## LaGa2 (Fd-3m)
ML-DFT (r2SCAN) results
Im ε_inter at ħω = 1.5 eV: 33.9

## Y2SiSe (Cmcm)
ML-DFT (r2SCAN) results
Im ε_inter at ħω = 1.5 eV: 10.6

## Co6Ga (R-3, No. 148)
ML-DFT (r2SCAN) results
Im ε_inter at ħω = 1.5 eV: 22.6

## Zn8NiIr7 (P4/mmm, No. 123)
ML-DFT (r2SCAN) results
Im ε_inter at ħω = 1.5 eV: 9.7

## Mn2Al5Cr8Te3Pd6 (R3m)
ML-DFT (r2SCAN) results
Im ε_inter at ħω = 1.5 eV: 16.9

## La2NiRh3 (R-3m, No. 166)
ML-DFT (r2SCAN) results
Im ε_inter at ħω = 1.5 eV: 38.4

## iridium diselenide (C2/m, No. 12)
ML-DFT (r2SCAN) results
Im ε_inter at ħω = 1.5 eV: 12.2

## SrTa4Zn2Sn3B3 (I4/mmm)
ML-DFT (r2SCAN) results
Im ε_inter at ħω = 1.5 eV: 20.4

## ZnMn2Te4 (Fd-3m, No. 227)
ML-r²SCAN+rVV10 results
Im ε_inter at ħω = 1.5 eV: 5.64

## ScVP3 (Cmcm, No. 63)
ML-DFT (r2SCAN) results
Im ε_inter at ħω = 1.5 eV: 19.5

## La4CoNb12 (Im-3m, No. 229)
ML-DFT (r2SCAN) results
Im ε_inter at ħω = 1.5 eV: 32.4

## Y2Pd4Ga3Ge (P-4m2, No. 115)
ML-DFT (r2SCAN) results
Im ε_inter at ħω = 1.5 eV: 20.8